crystal	symmetry	theory	estimated E_gap [eV]
CsMgScF6	Cmmm	ML-HSE06 hybrid DFT	8.9
In2Cr6Ba2KO20	P-3	ML-HSE06 hybrid DFT	2.3
GaAl2PH14	P4/mmm	ML-HSE06 hybrid DFT	3.7
In2Te2S	Imm2	ML-HSE06 hybrid DFT	1.8
K2Ag2TiS4	I-42m	ML-HSE06 hybrid DFT	2.5
LiRbSe	P4/nmm	ML-HSE06 hybrid DFT	3.4
ZrCu2Se3	P2_1/m	ML-DD-r2SCANH with spin-orbit coupling	1.0
WAs2S2	Pc	ML-HSE06 hybrid DFT	1.2
TlZnEu5O10	P21/c	ML-HSE06 hybrid DFT	2.7
Mo3Cl8	Ia-3d	ML-HSE06 hybrid DFT	3.2
Pd3Ir	Pm-3m	ML-HSE06 hybrid DFT	0.0
PdTeO4	P2/m	ML-HSE06 hybrid DFT	1.6
NiRb4GeBr12	P4/mmm	ML-HSE06 hybrid DFT	0.6
IrZnSbSeS	Pca2_1	ML-HSE06 hybrid DFT	1.9
YInP2	P3m1	ML-HSE06 hybrid DFT	1.4
K2MgSnBr6	R3	ML-HSE06 hybrid DFT	3.6